* aluminum tantalate (C2/m), hydrogen at an interstitial site, Δμ at the growth limit of lowest defect ΔHf: ML-r²SCAN with HSE06 band edges (remark: further charges may be stable) formation energy with Fermi level in mid gap 0.45 eV
* GaAlN2 (P3m1), promethium substitutional on gallium, Δμ at the growth limit of lowest defect ΔHf: ML-r²SCAN with HSE06 band edges (remark: further charges may be stable) formation energy with Fermi level in mid gap 2.28 eV